Estimated by a model fitted to DFT

1. β-SiC, substitutional palladium impurity at the carbon site adjacent to a substitutional vanadium impurity at the carbon site: surrogate HSE06 complex binding energy (> 0 is attractive) for neutral defects 1.27 eV
2. ferroelectric orthorhombic HfO2, Y on Hf's site next to interstitial O: surrogate HSE06 binding energy of the +2 complex 0.67 eV
3. α-Al2O3, Ag_Al-Be_Al pair: ML-HSE06 binding energy (positive if they attract) (Fermi level at the conduction band's bottom) -0.67 eV
4. wurtzite AlN, nearest-neighbour configuration of Mn occupying one Al site and Ge occupying one Al site: surrogate HSE06 charge-neutral pair binding energy 3.54 eV